formula & space group & method & bulk modulus B$_0$ [GPa] \\
\hline
NiMn$_3$O$_4$ & Pm$\bar{3}$m & ML-r2SCAN+U & 173 \\
Hf$_2$ZrP$_2$ & Pmc2$_1$ & ML-r²SCAN & 154 \\
YAgAs2 & Amm2 & ML-r²SCAN & 81 \\
Ba12Hf8Zn3Ir6Pd38 & I4mm & ML-r²SCAN & 87 \\
La$_5$Sb$_4$Te & C2/m & ML-r²SCAN & 56 \\
PdAg$_6$Sn & P4/mmm & ML-r²SCAN & 108 \\
ordered YTe$_{0.5}$Se$_{0.5}$ & P4/mmm & ML-r2SCAN+rVV10 & 76 \\
GeSiB$_5$ & C2 & ML-GGA-PBEsol & 161 \\